# Surrogate-model predictions (not first-principles results)

Calculations on monoclinic La2Ti3Si2AgO12 [#5] with ML-r²SCAN+U and HSE06 yield a static relative permittivity of 19.0.

Calculations on Ca3Se2S [P-3m1] with ML-r²SCAN and r²SCAN+rVV10 yield a static relative permittivity of 10.6.

With ML-r²SCAN+U and HSE06, we obtain for CaF2 [Pa-3] a static relative permittivity of 9.7.

Calculations on Tb2TiTe2N2 [Fd-3m] with ML-r²SCAN yield a static relative permittivity of 37.8.

Calculations on BiB7Sb3H3O18 [P-1] with ML-r²SCAN and r²SCAN+rVV10 yield a static relative permittivity of 10.2.

Calculations on CaMnSF [P4/nmm] with ML-r²SCAN yield a static relative permittivity of 13.3.

With ML-HSE06, we obtain for MgZnSn2O6 [R3] a static relative permittivity of 11.8.

With ML-r²SCAN, we obtain for monoclinic SiAs2S5 [#5] a static relative permittivity of 7.7.

With ML-r²SCAN, we obtain for triclinic TiRu3O6 [#1] a static relative permittivity of 28.6.

Calculations on hexagonal ScNb3O6 [#193] with ML-r²SCAN and HSE06 yield a static relative permittivity of 14.0.

Calculations on MgB2TeO6 [C2/c] with ML-r²SCAN yield a static relative permittivity of 11.5.

With ML-r²SCAN and r²SCAN+rVV10, we obtain for BiVF8 [P21/m] a static relative permittivity of 15.0.

With ML-r²SCAN+U and HSE06, we obtain for tetragonal Fr2MnF5 [#123] a static relative permittivity of 6.53.

Calculations on trigonal Ba3La2WO9 [#165] with ML-r²SCAN yield a static relative permittivity of 40.2.

Calculations on monoclinic CdV2Se6 [#9] with ML-r²SCAN yield a static relative permittivity of 18.9.

With ML-r²SCAN+U and HSE06, we obtain for KSrLaTi2ReO9 [P3m1] a static relative permittivity of 49.5.